Surrogate-model predictions

At the ML-predicted r²SCAN+rVV10 level, Fm-3m LiF(100) on F-43m ZnS(100) shows a work of separation (WoS) of 0.41 J/m². At the ML-predicted r²SCAN+rVV10 level, a tetragonal MoO₂(100)/Pm(0001) stack shows a work of separation (WoS) of 3.16 J/m². According to ML-predicted r²SCAN+rVV10, a SnWO₄(010)/InGaN₂(010) [wurtzite (10-10)] stack has a work of separation (WoS) of 1.06 J/m². According to ML-predicted r²SCAN+rVV10, P63/mmc Tm(0001) on R-3m Sb2Te3(0001) (remark: this method failed a lab check: work of separation) has a work of separation (WoS) of 1.91 J/m². According to ML-predicted r²SCAN+rVV10, a cubic SrZrO₃(110)/SnF₃(100) stack has a work of separation (WoS) of 1.34 J/m². At the ML-predicted r²SCAN+rVV10 level, Pm-3m NbRh3(110) on P-6m2 WC(10-10) shows a work of separation (WoS) of 4.81 J/m². At the ML-predicted r²SCAN+rVV10 level, a LaSn₃(111)/Rh₂P(111) stack shows a work of separation (WoS) of 2.42 J/m². At the ML-predicted r²SCAN+rVV10 level, Fm-3m HfC(100) on C2/m TaSb2(20-1) shows a work of separation (WoS) of 1.05 J/m². According to ML-predicted r²SCAN+rVV10, Ir(111) on top of Ta₂Si(101) (CuAl2 type) (remark: this method has passed no lab check, and failed one on pairs that react) has an interfacial cleavage energy of 5.07 J/m². According to ML-predicted r²SCAN+rVV10, a ScS(100)/polar orthorhombic ZrO₂(100) stack (remark: this method failed a lab check: work of separation) has a work of separation (WoS) of 1.79 J/m². According to ML-predicted r²SCAN+rVV10, La(001) on top of OsB₂(110) (ruthenium diboride type) (remark: this method has passed no lab check, and failed one on pairs that react) has an interfacial cleavage energy of 2.9 J/m². According to ML-predicted r²SCAN+rVV10, Cmcm ZrSi(010) on Pnma GeSe(001) (remark: this method failed a lab check: work of separation) has a work of separation (WoS) of 0.81 J/m². According to ML-predicted r²SCAN+rVV10, Fm-3m ScB12(100) on Fd-3m Ge(110) (remark: this method failed a lab check: work of separation) has a work of separation (WoS) of 1.89 J/m². At the ML-predicted r²SCAN+rVV10 level, a Pt(100)/Ba₅Nb₄O₁₅(0001) stack (remark: this method failed a lab check: work of separation) shows a work of separation (WoS) of 0.72 J/m². According to ML-predicted r²SCAN+rVV10, a monoclinic MoTe₂(001)/RbTmS₂(10-14) stack (remark: this method failed a lab check: work of separation) has a work of separation (WoS) of 0.33 J/m². At the ML-predicted r²SCAN+rVV10 level, Pnma SrHfO3(001) on F-43m GaAs(100) shows a work of separation (WoS) of 1.03 J/m². According to ML-predicted r²SCAN+rVV10, a HfC(100)/Bi₁₂GeO₂₀(100) stack (remark: this method failed a lab check: work of separation) has a work of separation (WoS) of 1.69 J/m². At the ML-predicted r²SCAN+rVV10 level, I4/mmm TiAl3(112) on P21/c LaTaO4(001) (remark: this method failed a lab check: work of separation) shows a work of separation (WoS) of 0.87 J/m². According to ML-predicted r²SCAN+rVV10, a BaNbO₃(100)/SrMg(100) stack has a work of separation (WoS) of 2.34 J/m². At the ML-predicted r²SCAN+rVV10 level, a ThTe(111)/W₂C(010) stack shows a work of separation (WoS) of 3.77 J/m². At the ML-predicted r²SCAN+rVV10 level, Fm-3m Rh(100) on R-3m B6As(01-12) (remark: this method failed a lab check: work of separation) shows a work of separation (WoS) of 3.87 J/m². At the ML-predicted r²SCAN+rVV10 level, Fd-3m NdMg2(100) on P4/mmm SrNb4O6(001) shows a work of separation (WoS) of 1.99 J/m². At the ML-predicted r²SCAN+rVV10 level, a SrMg₂As₂(10-11)/K₂PtS₂(011) stack shows a work of separation (WoS) of 0.41 J/m². At the ML-predicted r²SCAN+rVV10 level, Ni(111) on top of Zr-terminated CaZrO₃(010) (orthorhombic perovskite type) (remark: this method failed a lab check: a work of adhesion's change between two substrates) shows an interfacial cleavage energy of 1.62 J/m². At the ML-predicted r²SCAN+rVV10 level, F-43m CdSe(110) on Fm-3m K2Se(110) shows a work of separation (WoS) of 0.57 J/m². At the ML-predicted r²SCAN+rVV10 level, Fm-3m NiSi2(111) on I-42d CdSiAs2(110) (remark: this method failed a lab check: work of separation) shows a work of separation (WoS) of 1.16 J/m². At the ML-predicted r²SCAN+rVV10 level, a TiSe₂(0001)/LaZn₅(0001) stack shows a work of separation (WoS) of 1.21 J/m². According to ML-predicted r²SCAN+rVV10, a Hf(10-10)/BiTaO₄(110) stack (remark: this method failed a lab check: work of separation) has a work of separation (WoS) of 3.78 J/m². At the ML-predicted r²SCAN+rVV10 level, a Pb(100)/hexagonal NbN(10-10) stack shows a work of separation (WoS) of 0.98 J/m². According to ML-predicted r²SCAN+rVV10, a Pd(111)/Ba₃W₂O₉(01-12) stack (remark: this method failed a lab check: work of separation) has a work of separation (WoS) of 0.79 J/m². According to ML-predicted r²SCAN+rVV10, a Zr₂Se(010)/HoNiSb(110) stack (remark: this method failed a lab check: work of separation) has a work of separation (WoS) of 2.14 J/m². At the ML-predicted r²SCAN+rVV10 level, an Ag₂MoO₄(111)/CaF₂(111) stack shows a work of separation (WoS) of 0.51 J/m².